Surrogate-model predictions

ML-predicted r2SCAN+rVV10 run on RhF3(0001) covered by NbPd3(112) (remark: this method failed a lab check: work of separation) finished: W_sep = 2.75 J/m²
ML-predicted r2SCAN+rVV10 run on Pm-3m MgAu(100) on Cmcm ZrSi2(010) finished: W_sep = 2.39 J/m²
ML-predicted r2SCAN+rVV10 run on Cmcm LaRh(111) on P-3m1 La2O3(01-11) (remark: this method failed a lab check: work of separation) finished: W_sep = 0.97 J/m²
ML-predicted r2SCAN+rVV10 run on Im-3m V(100) on F-43m BP(100) (remark: this method failed a lab check: work of separation) finished: W_sep = 4.74 J/m²
ML-predicted r2SCAN+rVV10 run on Cmcm ScSi(010) on Cmcm ScGe(111) finished: W_sep = 1.75 J/m²
ML-predicted r2SCAN+rVV10 run on hexagonal CdS(10-10) covered by LaBi(100) (remark: this method failed a lab check: work of separation) finished: W_sep = 0.79 J/m²
ML-predicted r2SCAN+rVV10 run on Ag2SiO3(001) covered by Ru(10-11) (remark: this method failed a lab check: work of separation) finished: W_sep = 2.65 J/m²
ML-predicted r2SCAN+rVV10 run on Pt3Ge2(100) covered by Hf5Ge3(0001) finished: W_sep = 4.43 J/m²
ML-predicted r2SCAN+rVV10 run on Pd(001) coating on YF3(001) (β-YF3 structure) (remark: this method failed a lab check: a work of adhesion's change between two substrates) finished: W_sep = 0.76 J/m²
ML-predicted r2SCAN+rVV10 run on NaBr(110) covered by ZrRu(100) (remark: this method failed a lab check: work of separation) finished: W_sep = 0.84 J/m²
ML-predicted r2SCAN+rVV10 run on MgBr2(0001) covered by NiCl2(0001) finished: W_sep = 0.21 J/m²
ML-predicted r2SCAN+rVV10 run on HoTl(111) covered by WTe2(001) finished: W_sep = 1.07 J/m²
ML-predicted r2SCAN+rVV10 run on YTaO4(010) covered by PdGe(011) (remark: this method failed a lab check: work of separation) finished: W_sep = 0.53 J/m²
ML-predicted r2SCAN+rVV10 run on NdCd(100) covered by MnPt(101) finished: W_sep = 3.01 J/m²
ML-predicted r2SCAN+rVV10 run on RuTe2(110) covered by Nb5B6(010) (remark: this method failed a lab check: work of separation) finished: W_sep = 3.43 J/m²
ML-predicted r2SCAN+rVV10 run on Li2Te(111) covered by SnO2(100) finished: W_sep = 0.74 J/m²